Estimated by a model fitted to DFT

## Fm-3m ThGe(100) on Cmc21 BaMgF4(010)
ML-r²SCAN+rVV10 results
remark: this method failed a lab check: work of separation
W_sep: 0.79 J/m2

## CuZn(110) on TiO2-ended SrTiO3(001) (cubic perovskite structure)
ML-r²SCAN+rVV10 results
remark: this method failed a lab check: a work of adhesion's change between two substrates
W_sep: 0.93 J/m2

## AlB2-type YSi2(10-11)/4H SiC(11-20) junction
ML-r²SCAN+rVV10 results
remark: this method failed a lab check: work of separation
W_sep: 2.04 J/m2

## Fm-3m Cu(111) on R-3m Al4C3(0001)
ML-r²SCAN+rVV10 results
remark: this method failed a lab check: work of separation
W_sep: 1.63 J/m2

## Ta2O5(100)/Ca3VN3(010) junction
ML-r²SCAN+rVV10 results
W_sep: 1.84 J/m2

## Zn(0001)/RbHoSe2(10-11) junction
ML-r²SCAN+rVV10 results
remark: this method failed a lab check: work of separation
W_sep: 0.45 J/m2

## hexagonal La(0001)/ZnSnAs2(110) junction
ML-r²SCAN+rVV10 results
remark: this method failed a lab check: work of separation
W_sep: 2.24 J/m2

## Xe(111)/NdAlO3(01-12) junction
ML-r²SCAN+rVV10 results
W_sep: 0.25 J/m2

## Fe(110)/Ag2F(10-10) junction
ML-r²SCAN+rVV10 results
W_sep: 2.17 J/m2

## LaSF(001)/Li3TaO4(001) junction
ML-r²SCAN+rVV10 results
W_sep: 0.92 J/m2

## tetragonal MoO2(101)/cubic ZrO2(110) junction
ML-r²SCAN+rVV10 results
remark: this method failed a lab check: work of separation
W_sep: 2.06 J/m2

## P63/mmc TaS2(0001) on I4/mmm NbGa3(001)
ML-r²SCAN+rVV10 results
W_sep: 1.45 J/m2

## Cu(001)/WSi2(110) (molybdenum disilicide type) interface
ML-r²SCAN+rVV10 results
remark: this method has passed no lab check, and failed one on pairs that react
W_sep: 3.44 J/m2

## Ti(10-11)/TeO2(100) junction
ML-r²SCAN+rVV10 results
remark: this method failed a lab check: work of separation
W_sep: 6.53 J/m2

## HoRh(110)/TlCl(110) junction
ML-r²SCAN+rVV10 results
remark: this method failed a lab check: work of separation
W_sep: 1.17 J/m2

## Cu3TaS4(110)/Zn2PN3(100) junction
ML-r²SCAN+rVV10 results
W_sep: 0.89 J/m2

## Pnma Ni3B(010) on Fm-3m LiBr(100)
ML-r²SCAN+rVV10 results
remark: this method failed a lab check: work of separation
W_sep: 0.96 J/m2

## Ag(100)/Ag3Sn(001) junction
ML-r²SCAN+rVV10 results
W_sep: 1.94 J/m2

## Ag(001)/KCl(001) (rock salt type) interface
ML-r²SCAN+rVV10 results
remark: this method failed a lab check: a work of adhesion's change between two substrates
W_sep: 0.36 J/m2

## TaB(001)/InGaSb2(100) [zincblende (110)] junction
ML-r²SCAN+rVV10 results
remark: this method failed a lab check: work of separation
W_sep: 2.07 J/m2

## YRh2(111)/Fe3C(010) junction
ML-r²SCAN+rVV10 results
W_sep: 3.51 J/m2

## Hf3Al3C5(0001)/Si(111) junction
ML-r²SCAN+rVV10 results
remark: this method failed a lab check: work of separation
W_sep: 3.01 J/m2

## P63/mmc Mg(0001) on P6422 TaSi2(10-10)
ML-r²SCAN+rVV10 results
W_sep: 1.97 J/m2

## ThNi2(0001)/KTbS2(0001) junction
ML-r²SCAN+rVV10 results
remark: this method failed a lab check: work of separation
W_sep: 0.51 J/m2